formula & space group & case & method & remark & result \\
\hline
trigonal Ti2CSb2 & P-3m1 & - & ML-r2SCAN & - & plasma frequency 4.8 eV \\
interface of InAsP (P content 43.75%) with AlGaAs (Al content 43.75%), (110) orientation, at the in-plane lattice constant of In0.3125Al0.6875As & - & - & ML-HSE06 with spin–orbit coupling & this method failed a lab check & Ev(InAs0.5625P0.4375) - Ev(Al0.4375Ga0.5625As) 0.2 eV \\
cubic PrCdAgPb & I-43m & neutral missing Pb atom (VPb), lead-rich environment & ML-r2SCAN & - & ΔEf 1.5 eV \\
tetragonal SnH19C11Br6N7Cl2 & P4_1 & - & ML-HSE06 & - & predicted band-gap energy 3.3 eV \\
melt-quenched amorphous Hf14.1Si9.2Al8.5La3.5O64.7 & - & - & ML-r2SCAN+rVV10 & a learned potential made the glass & material density 5.9 g cm⁻³ \\
cubic HfZrCoIr & F-43m & - & ML-r2SCAN & - & ΔEf -0.7 eV atom⁻¹ \\
orthorhombic LuNiSn4(101) surface & Cmmm & - & ML-r2SCAN & - & r²SCAN ΔE_ads(F) -1.9 eV \\
melt-quenched amorphous Ti11.2Zr10.2Nb8.3Si2.2O68.1 & - & - & ML-r2SCAN+rVV10 & a learned potential made the glass & Young modulus 108 GPa \\
fcc platinum(111)/α-Mg3Sb2(10-11), coincidence cell 2 & - & - & ML-r2SCAN+rVV10 with HSE06 band edges & this method failed a lab check & ΦBn 0.2 eV \\
orthorhombic AlGaN2(010) [wurtzite (10-10)]/orthorhombic chrome carbide (101) interface & - & - & ML-r2SCAN+rVV10 & this method failed a lab check & ideal work of separation (W_sep) 3.0 J/m2 \\
melt-quenched amorphous Y14.8Hf14.5Al7.8O62.9 & - & - & ML-r2SCAN+rVV10 & a learned potential made the glass & material density 6.7 g cm⁻³ \\
defect chalcopyrite zinc aluminum selenide (100)/perovskite potassium magnesium hydride (100) interface & - & - & ML-r2SCAN+rVV10 & this method failed a lab check & ideal work of separation (W_sep) 0.2 J/m2 \\
cubic Hf6AgHg & Pm-3 & - & ML-r2SCAN+rVV10 & - & predicted band-gap energy 0.0 eV \\
monoclinic NaV3O8 & P2_1/m & - & ML-r2SCAN & - & high-frequency dielectric constant ε∞ (r2SCAN) 4.6 \\
bcc Ta & - & dilute Co impurity & ML-r2SCAN & - & heat of solution ΔH_sol from the pure element 0.3 eV \\
bcc Nb & - & dilute Ge impurity & ML-r2SCAN & - & heat of solution ΔH_sol from the pure element -1.0 eV \\